ML-r2SCAN on a learned potential's paths predicts that oxygen vacancy hopping in O3 U1 [P2$_{1}$/c] (ion charge: -2, path: the easiest) has a migration barrier of 0.63 eV.

ML-r2SCAN+rVV10 gives amorphous Hf36Zr27Ti26Bi11 oxide (remark: a learned potential made the glass) a density of 7.01 g/cm³.

an ML model of the study of a defect (r2SCAN+rVV10, against HSE06's band edges) gives interstitial Bi in PtSiSb [Pbca] (remark: further charges may be stable) a defect's formation energy in mid-gap, under the growth that favours it of 4.39 eV.

ML-r2SCAN+rVV10 gives the 1T-TaTe$_{2}$ bilayer (remark: this method failed a lab check) a work of separation of 0.377 J/m².

ML-hybrid DFT (HSE06) gives B vacancy in CsBO3 [P21/c] (remark: further charges may be stable) a transition level above valence band (0/-1) of 2.38 eV.

ML-r2SCAN+rVV10 predicts that Al1 In1 Te4 Zn1 [P4/nbm] has a bulk modulus of 31.0 GPa.

ML-r2SCAN+rVV10 predicts that amorphous Al75Y19Ge6 oxide (remark: a learned potential made the glass) has a Young's modulus of 137 GPa.

ML-DFT (r2SCAN) predicts that YAgSn [P63mc] (remark: without LO-TO splitting) has a highest zone-center phonon of 178 cm⁻¹.

ML-r2SCAN+rVV10 gives Ag(001) deposited on trigonal boria-type B$_{2}$O$_{3}$(01−11) (remark: this method failed a lab check) a work of separation of 0.33 J/m².

ML-DFT (r2SCAN) gives Ti3Au2Te [I4/mmm] a shear modulus of 34.8 GPa.

ML-r2SCAN, quasi-harmonic to first order predicts that O8 Ti1 Zn4 Zr1 [C2/m] has a mean linear thermal expansion at 300 K by r2SCAN of 7.3 10⁻⁶/K.

ML-r2SCAN with HSE06 band edges predicts that a Hf$_{3}$Rh$_{5}$/SiGe(110) Schottky contact (remark: this method failed a lab check) has an electron barrier of 0.70 eV.

ML-DFT (r2SCAN) gives non-crystalline (HfO$_{2}$)$_{0.8}$(SrO)$_{0.2}$ (remark: a learned potential made the glass) a static dielectric constant of 17.3.

ML-DFT (r2SCAN) gives a dilute Si solute in Ir [Fm-3m] a heat of solution from its element of -0.43 eV.

ML-r2SCAN+rVV10 with HSE06 band edges predicts that a $\mathrm{P_{As}}$ center in As1 Ca1 [P-62m] (at the allowed chemical potentials that minimize its formation energy) (remark: further charges may be stable) has a formation energy with Fermi level in mid gap of 0.03 eV.

ML-hybrid DFT (HSE06) predicts that Ba1 O8 P2 Pd1 [C2/m] has a predicted band gap of 2.71 eV.

ML-DFT (r2SCAN) gives SrCaSi [P21/m] a bulk modulus of 34.0 GPa.

ML-r2SCAN with HSE06's shift predicts that non-crystalline Ga$_{44}$Si$_{23}$Te$_{33}$ (remark: a learned potential made the glass; this method failed a lab check) has a predicted Tauc gap of 0.85 eV.

ML-r2SCAN+rVV10 gives a neutral As vacancy in CaAgAsS3 [P213] (As-rich) a formation energy of 2.18 eV.

ML-DFT (r2SCAN) predicts that B2 Mg1 O4 [I4$_{1}$/acd] has an electron effective mass of 0.57 electron masses.

ML-DFT (r2SCAN) predicts that non-crystalline 47.8La$_{2}$O$_{3}$·26.1Nb$_{2}$O$_{5}$·26.1MgO (remark: a learned potential made the glass) has a static dielectric constant of 23.0.

ML-DFT (r2SCAN) predicts that Pd4 Ta1 Zr5 [P4/mmm] has a predicted band gap of 0.00 eV.

ML-r2SCAN+rVV10 with HSE06 band edges predicts that a trigonal La$_{2}$O$_{2}$S(0001)/cubic MgS(100) heterostructure, coincidence cell 2 has a valence offset (film less substrate) of -0.66 eV.

ML-r2SCAN+D3 gives non-crystalline Ge$_{46}$Si$_{23}$Se$_{31}$ (remark: a learned potential made the glass) a formation energy of -0.09 eV/atom.

ML-r2SCAN, averaged at 300 K, over all directions gives Ga4SiSe4 [Pa-3] a mean hole mass of 0.94 mₑ.

ML-r2SCAN with HSE06 band edges predicts that a $\mathrm{V_{Sr}}$ center in O26 Si4 Sr3 Ta6 [P-62m] (at the allowed chemical potentials that minimize its formation energy) (remark: further charges may be stable) has a formation energy with Fermi level in mid gap of 1.33 eV.

ML-r2SCAN+rVV10 gives I41/amd HfSiO4(100) on R-3m Ba3As2O8(0001) (remark: this method failed a lab check) a work of separation of 0.63 J/m².

ML-DFT (r2SCAN) gives amorphous Zr50Ta38Bi12 oxide (remark: a learned potential made the glass) a static dielectric constant of 22.5.

an ML model of a dielectric-dependent hybrid+SOC predicts that the LaLuO$_{3}$/Ba$_{0.5}$Pb$_{0.5}$TiO$_{3}$ heterojunction, coherently strained to (001)-oriented LaScO$_{3}$ (remark: this method failed a lab check) has an electron barrier from the first layer into the second of -3.63 eV.

ML-r2SCAN+rVV10 gives TiN(001) deposited on FeB-type TiSi(210) (remark: this method failed a lab check) a work of separation of 1.65 J/m².

ML-DFT (r2SCAN) predicts that As2 Mo5 Si1 (001) [I4/mcm] has a work function of 4.26 eV.

ML-r2SCAN+rVV10 predicts that the (010) surface of Cd2ZnTeSe2 [Cmc21] has a surface energy of 0.41 J/m².